Approximate values from a learned model (not first-principles results).

Compound & Method & Remark & Result \\
\hline
Cu2HgGeS4(110) grown on Ba2PbO4(001) & ML-r²SCAN+rVV10 with HSE06 band edges & - & VBO (Cu2HgGeS4 − Ba2PbO4) 1.3 eV \\
AlGaAs2(100) [zincblende (110)] grown on La2SiO5(100) & ML-r²SCAN+rVV10 with HSE06 band edges & - & VBO (AlGaAs2 − La2SiO5) 3.2 eV \\
Te(10-10) grown on InAs(100) & ML-r²SCAN+rVV10 with HSE06 band edges & - & VBO (Te − InAs) 0.4 eV \\
Pna21 ZnSiN2(010) on Pbcn MgNb2O6(010) & ML-r²SCAN+rVV10 with HSE06 band edges & - & VBO (ZnSiN2 − MgNb2O6) 1.7 eV \\
ZnPdF6(01-12) grown on Mg4Nb2O9(0001) & ML-r²SCAN+rVV10 with HSE06 band edges & - & VBO (ZnPdF6 − Mg4Nb2O9) -2.7 eV \\
RaF2(111) grown on ZnCN2(110) & ML-r²SCAN+rVV10 with HSE06 band edges & - & VBO (RaF2 − ZnCN2) -2.4 eV \\
AlN(10-10) grown on Cs2Se3(010) & ML-r²SCAN+rVV10 with HSE06 band edges & - & VBO (AlN − Cs2Se3) -1.2 eV \\
Fm-3m Cs2PbCl6(110) on I4/mmm Ca2ZnN2(110) & ML-r²SCAN+rVV10 with HSE06 band edges & - & VBO (Cs2PbCl6 − Ca2ZnN2) -1.9 eV \\
AlGaAs2(100) [zincblende (110)] grown on CrSBr(001) & ML-r²SCAN+rVV10 with HSE06 band edges & - & VBO (AlGaAs2 − CrSBr) 1.3 eV \\
CaF2(111) grown on BaSnO3(100), lattice match 3 & ML-r²SCAN+rVV10 with HSE06 band edges & - & VBO (CaF2 − BaSnO3) -2.9 eV \\
Pm-3m Rb3AuO(110) on R-3 MgTiO3(0001) & ML-r²SCAN+rVV10 with HSE06 band edges & - & VBO (Rb3AuO − MgTiO3) 2.5 eV \\
monoclinic Ga2O3(100) grown on rhombohedral MoS2(0001) & ML-r²SCAN+rVV10 with HSE06 band edges & - & VBO (Ga2O3 − MoS2) -2.3 eV \\
ZrSiO4(100) grown on RbTbS2(10-14) & ML-r²SCAN+rVV10 with HSE06 band edges & 4f levels left out & VBO (ZrSiO4 − RbTbS2) -2.8 eV \\
PbZrO3(100) grown on AlGaN2(100) [wurtzite (11-20)] & ML-r²SCAN+rVV10 with HSE06 band edges & - & VBO (PbZrO3 − AlGaN2) 0.7 eV \\
Lu2SiO5(11-1) grown on ThSiO4(100) & ML-r²SCAN+rVV10 with HSE06 band edges & - & VBO (Lu2SiO5 − ThSiO4) 0.4 eV \\
P-3m1 BaMg2P2(0001) on C2/m In2Ge2O7(110), fit 2 & ML-r²SCAN+rVV10 with HSE06 band edges & - & VBO (BaMg2P2 − In2Ge2O7) 3.1 eV \\
F-43m SiC(110) on R-3m YOF(0001) & ML-r²SCAN+rVV10 with HSE06 band edges & - & VBO (SiC − YOF) 2.7 eV \\
P3121 Se(10-10) on C2/c Y2SiO5(11-1) & ML-r²SCAN+rVV10 with HSE06 band edges & - & VBO (Se − Y2SiO5) 2.0 eV \\
SnSe2(0001) grown on Gd3BiO3(100) & ML-r²SCAN+rVV10 with HSE06 band edges & 4f levels left out & VBO (SnSe2 − Gd3BiO3) -1.5 eV \\
Pm-3m PbTiO3(100) on I-42d CdGeAs2(101), fit 2 & ML-r²SCAN+rVV10 with HSE06 band edges & - & VBO (PbTiO3 − CdGeAs2) -1.7 eV \\
SnSe2(0001) grown on rhombohedral MoS2(0001) & ML-r²SCAN+rVV10 with HSE06 band edges & - & VBO (SnSe2 − MoS2) -0.7 eV \\
SrZn2P2(0001) grown on Ca3AsN(110) & ML-r²SCAN+rVV10 with HSE06 band edges & - & VBO (SrZn2P2 − Ca3AsN) -0.5 eV \\
CaAgP(10-10) grown on hexagonal Si3N4(11-20) & ML-r²SCAN+rVV10 with HSE06 band edges & - & VBO (CaAgP − Si3N4) 2.6 eV \\
Te(10-10) grown on SrCaGe(100) & ML-r²SCAN+rVV10 with HSE06 band edges & - & VBO (Te − SrCaGe) 0.0 eV \\